Estimates, from a fitted model

Columns: ML-estimated modulus of compression [gigapascals]; ML-estimated thermal conductivity [W/(m K)]
MoI4O is 16, 1.0
Bi0.8Sb1.2Te3 is 39, 1.2
TeP is 26, 2.8
MnN4 is 44, 6.5
DyCrSb3 is 80, 9
Ba3MgMnO6 is 110, 1.4
In4Pd is 62, 26
SmCo0.9Cu0.1S2.985 is 90, 1.8
Cr2MnSe4 is 71, 2.9
Sr3Sb2 is 35, 1.3
SrCu2S2 is 71, 1.6
SrSb2O4 is 31, 1.9
BaSe2O5 is 31, 1.4
Ag0.1Cu0.9P is 90, 3.5
RbSc2S5B is 39, 1.7
CaSrFe4As4 [No. 123] is 66, 2.4
Er6S [No. 166] is 56, 3.7
Dy2Pt2O7 is 220, 5.9
ErNbO4 [No. 141] is 170, 3.6
LaHg0.37Cr0.63O3 is 140, 1.7
MnP0.85V0.15Se3 is 33, 3.8
Cu2MgSi2O7 is 110, 4.3
Hf0.25Ta0.75B is 280, 57
BaNa2SnO4 [P21/c] is 65, 2.3
Rb0.94K0.06Cl is 17, 1.9
Sb13O2 is 42, 4.5
CoNi4F10 is 110, 5.1
Sm0.1Gd0.9Pd3B0.35 is 150, 18
EuNiS3 [No. 62] is 73, 2.3
Rb2CaC5O12 is 30, 1.2
VB4 is 240, 54
CrNiH2O5 is 56, 3.1